CdHg4Sb2IBr3 (space group P21, #4) by ML-r2SCAN+rVV10 (remark: without LO-TO splitting) => highest Γ-point phonon frequency 207 1/cm
KAgZnSe2 (space group Cmme) by ML-r2SCAN+rVV10 (remark: without LO-TO splitting) => highest Γ-point phonon frequency 252 1/cm
Ca7LaNbSn2N10 (space group Cm, #8) by ML-DFT-r2SCAN (remark: without LO-TO splitting) => highest Γ-point phonon frequency 721 1/cm
K3La(BO3)2 (space group Pnnm, #58) by ML-DFT-r2SCAN (remark: without LO-TO splitting) => highest Γ-point phonon frequency 1323 1/cm
FeTiSbO6 (space group P42nm) by ML-r2SCAN+U (remark: without LO-TO splitting) => highest Γ-point phonon frequency 793 1/cm
NaMgInHgTe4 (space group Cc, #9) by ML-DFT-r2SCAN (remark: without LO-TO splitting) => highest Γ-point phonon frequency 254 1/cm
Zn6SiGe2S12 (space group P31) by ML-r2SCAN+rVV10 (remark: without LO-TO splitting) => highest Γ-point phonon frequency 526 1/cm
BeGaBSe4 (space group I-4, #82) by ML-r2SCAN+rVV10 (remark: without LO-TO splitting) => highest Γ-point phonon frequency 631 1/cm
strontium selenide SrSe (space group Pm-3m, #221) by ML-r2SCAN+rVV10 (remark: without LO-TO splitting) => highest Γ-point phonon frequency 105 1/cm
Ba9As4S15 (space group R3m, #160) by ML-r2SCAN+rVV10 (remark: without LO-TO splitting) => highest Γ-point phonon frequency 381 1/cm
Eu3Ho3PS4NO2 (space group C2/m, #12) by ML-DFT-r2SCAN (remark: without LO-TO splitting) => highest Γ-point phonon frequency 645 1/cm
Sr7Hf14Mg8Ga2S46 (space group P1, #1) by ML-DFT-r2SCAN (remark: without LO-TO splitting) => highest Γ-point phonon frequency 401 1/cm
magnesium cadmium barium sulfide MgCdBa2S4 (space group I-42m, #121) by ML-DFT-r2SCAN (remark: without LO-TO splitting) => highest Γ-point phonon frequency 361 1/cm
copper gallium vanadium oxide Cu2GaVO6 (space group R3, #146) by ML-DFT-r2SCAN (remark: without LO-TO splitting) => highest Γ-point phonon frequency 763 1/cm
Mg(NH3)2F2 (space group P63cm) by ML-r2SCAN+rVV10 (remark: without LO-TO splitting) => highest Γ-point phonon frequency 3761 1/cm
cryolite-type Na3ScF6 by ML-r2SCAN+U (remark: without LO-TO splitting) => highest Γ-point phonon frequency 529 1/cm
cesium sodium thorium oxide Cs2Na2ThO4 (space group C2/m, #12) by ML-DFT-r2SCAN (remark: without LO-TO splitting) => highest Γ-point phonon frequency 525 1/cm
SrGeTeS (space group R3m) by ML-r2SCAN+rVV10 (remark: without LO-TO splitting) => highest Γ-point phonon frequency 255 1/cm
magnesium scandium silver oxide Mg2ScAgO6 (space group P1, #1) by ML-r2SCAN+U (remark: without LO-TO splitting) => highest Γ-point phonon frequency 685 1/cm
In5P3S3 (space group Pmm2, #25) by ML-r2SCAN+rVV10 (remark: without LO-TO splitting) => highest Γ-point phonon frequency 376 1/cm
Pb5V3O12Cl (space group C2/m, #12) by ML-r2SCAN+U (remark: without LO-TO splitting) => highest Γ-point phonon frequency 902 1/cm
MnH2CPO6 (space group C2/m, #12) by ML-r2SCAN+U (remark: without LO-TO splitting) => highest Γ-point phonon frequency 3452 1/cm
calcium tin selenide Ca5SnSe6 (space group C2/m, #12) by ML-DFT-r2SCAN (remark: without LO-TO splitting) => highest Γ-point phonon frequency 224 1/cm
barium calcium oxide BaCa2O3 (space group P-3m1, #164) by ML-r2SCAN+U (remark: without LO-TO splitting) => highest Γ-point phonon frequency 490 1/cm
CaLaIn2Ga3S9 (space group Cc, #9) by ML-DFT-r2SCAN (remark: without LO-TO splitting) => highest Γ-point phonon frequency 389 1/cm
copper nickel oxide CuNiO2 (space group Cmmm, #65) by ML-r2SCAN+U (remark: without LO-TO splitting) => highest Γ-point phonon frequency 592 1/cm
ordered Mg0.8Zn0.2Te (space group I-4, #82) by ML-HSEsol (remark: without LO-TO splitting) => highest Γ-point phonon frequency 272 1/cm
Cs3Sb2Cl9 (space group P-3m1, #164) by ML-r2SCAN+rVV10 (remark: without LO-TO splitting) => highest Γ-point phonon frequency 295 1/cm
BiFeSbO6 (space group C2/c, #15) by ML-r2SCAN+U (remark: without LO-TO splitting) => highest Γ-point phonon frequency 655 1/cm
calcium tin oxide Ca2Sn3O8 (space group C2/m, #12) by ML-DFT-r2SCAN (remark: without LO-TO splitting) => highest Γ-point phonon frequency 640 1/cm
calcium chromium copper arsenide CaCrCuAs2 (space group Amm2, #38) by ML-DFT-r2SCAN (remark: without LO-TO splitting) => highest Γ-point phonon frequency 269 1/cm
hafnium titanium oxide Hf2TiO5 (space group P1, #1) by ML-r2SCAN+U (remark: without LO-TO splitting) => highest Γ-point phonon frequency 717 1/cm